At the ML-r2SCAN level, crystalline HfMoN2/a-SiO2 (remark: a learned potential made the glass) shows a unrelaxed work of separation of 1.38 J/m².
According to ML-r²SCAN+rVV10, amorphous Hf58Zr31Al6Si5 oxide (remark: a learned potential made the glass) has a formation energy of -3.65 eV/atom.
According to ML-r2SCAN, NiCu3Sr2Ba2Se4O4 (space group No. 59) has a shear modulus of 34.1 GPa.
According to ML-HSEsol, Al5As3Te3 (space group Cm) has a static dielectric constant of 9.9.
At the ML-r2SCAN level, crystalline Pd3Ta on amorphous ZrO2 (remark: a learned potential made the glass) shows a unrelaxed work of separation of 2.75 J/m².
According to ML-r²SCAN+rVV10, Sr2TiO4 (110) [I4/mmm] deposited on Ge (111) [Fd-3m] (remark: this method failed a lab check) has a work of separation of 1.19 J/m².
At the ML-r²SCAN+rVV10 level, Sr2PoRuI2Br8 (space group No. 1) (at 300 K) shows an isotopically pure lattice thermal conductivity of 0.40 W/(m K).
According to ML-r²SCAN+rVV10, AlTeI (space group No. 156) has a bulk modulus of 20.4 GPa.
At the ML-HSE06+SOC level, In0.5625Al0.4375As0.625P0.375/InP on InP(001) (remark: this method failed a lab check) shows a hole barrier from the first layer into the second of 0.11 eV.
At the ML-r²SCAN with HSE06 band edges level, interstitial Sn (Sn(i)) in ZrSn3S8 (space group No. 71) (remark: further charges may be stable) shows a transition level above valence band (+1/0) of 1.52 eV.
At the ML-r²SCAN+rVV10 level, NdSe (100) [Fm-3m] deposited on Ca4As2O (001) [I4/mmm] (remark: this method failed a lab check) shows a work of separation of 0.76 J/m².
At the ML-r²SCAN+rVV10 level, PbC2I6 (space group No. 166) shows a hole mass of 1.63 m_e.